Output of a DFT surrogate for known or invented materials (not first-principles results):

[ML-r2SCAN with HSE06 band edges] LaOs2 in contact with 3C-SiC(001) (remark: this method failed a lab check): electron barrier = 0.4 eV
[ML-r²SCAN] Pd2As in contact with gallium phosphide (001): interface energy = 0.6 J/m²
[ML-r2SCAN, quasi-harmonic to first order] Ti6Ni7O21 (No. 12): mean linear thermal expansion at 300 K by r2SCAN = 6 10⁻⁶/K
[ML-HSE06 with spin–orbit coupling] junction between Al0.125Ga0.875As0.5625Sb0.4375 and SiGe (Ge content 96.875%) grown on AlAs(001) (remark: this method failed a lab check): hole barrier from the first layer into the second = -0.1 eV
[ML-r2SCAN+rVV10 with HSE06 band edges] ruthenium(0001)/sodium fluoride (001) (rock salt structure) interface: electron barrier = 4.3 eV
[ML-r2SCAN+rVV10] C6H6KLiO7 (No. 2): mean electron mass = 7 electron masses
[ML-HSE] SrGeF6 (No. 225), (111)-oriented surface, from the bulk band edges: ionization potential = 11.0 eV
[ML-r²SCAN] BaMnP2S8 (P-3), at 300 K: isotopically pure lattice thermal conductivity = 1.4 W/(m K)
[ML-HSE] TiO2 (No. 29), Ti vacancy (V_Ti) (remark: further charges may be stable): transition level above valence band (0/-1) = 1.5 eV
[ML-r²SCAN] Mg3Nb3Ni27As7 (No. 123): plasma frequency = 2.0 eV
[ML-r2SCAN+rVV10] palladium(110)/ML MoSi2N4: unrelaxed work of separation = 0.7 J/m²
[ML-r²SCAN] Y2ScMo2W (No. 229): energy of formation = 0.2 eV per atom
[ML-r2SCAN+rVV10] MgCdTeS (R3m), (11-20) surface, from the bulk band edges: ionization potential = 5.2 eV
[ML-r²SCAN] Sc3AlO6 (No. 36), neutral O vacancy (V_O), O-rich: defect formation energy = 6.5 eV
[an ML model of the study of adsorption in HSE06 (starting from r2SCAN's structures)] Sr3Ni6Au2 (No. 229), (110)-oriented surface: adsorption energy of O by HSE06 = -1.4 eV
[ML-r2SCAN+rVV10 with HSE06 band edges] CsCl-type YAg(100) on top of rhombohedral copper aluminum oxide (01-12) (remark: this method failed a lab check): electron barrier = 1.1 eV
[ML-r²SCAN] Nb6Mo5Ga (No. 38): plasma frequency = 4.1 eV
[ML-r²SCAN] Cs2SrTa2TiSi3O15 (No. 2): mean lattice thermal conductivity with one isotope of each element at 300 K by the Boltzmann equation in r2SCAN = 2.2 W/(m K)
[ML-r²SCAN] Al2CuBi2W2 (I422): energy of formation = 0.2 eV per atom
[ML-r2SCAN+rVV10, without spin-orbit coupling, over all directions] SnGe2F6 (No. 162): mean electron mass = 0.8 electron masses
[ML-r²SCAN] Pt, dilute Ag dopant: heat of solution from its element = 0.1 eV
[ML-r²SCAN] LiTlOs2O8 (No. 12): bulk modulus = 27 GPa
[ML-r²SCAN] LiHoW2O8 (No. 13): bulk modulus = 93 GPa
[ML-r2SCAN with hybrid band edges] amorphous Al0.7Zr0.3O1.65 on monolayer WSe2 (remark: a learned potential made the glass; this method failed a lab check): electron barrier = 1.4 eV
[ML-r²SCAN] tetragonal Cr2B: estimated band gap = 0.0 eV
[ML-r2SCAN with HSE06 band edges] Hf3Rh5 on Si(001), with segregated Ga (remark: this method failed a lab check): electron barrier = 0.6 eV
[ML-r2SCAN+rVV10] C11H13NO4 (P-1), (010) surface: ionization potential = 5.4 eV
[ML-r²SCAN] WScP2 (No. 194), Sc_W + W_Sc antisite pair, charge: 0: energy to exchange two nearby atoms = 1.5 eV
[ML-r2SCAN+rVV10] non-crystalline Si–Al–Hf–O–N (16.1 at.% Si, 12 at.% Al, 9.4 at.% Hf, 49.4 at.% O and 13.1 at.% N) (remark: a learned potential made the glass): density = 4.7 g/cm³
[ML-r²SCAN] ruthenium diboride in contact with aluminum nitride (000-1): interface energy = 2.3 J/m²
[ML-HSE] ScBe2Tl2CrSn2F12 (No. 2): estimated band gap = 2.9 eV
[ML-r²SCAN] Ba2Np2Zn4SnGe9 (No. 38): resistivity at 300 K = 96 μΩ cm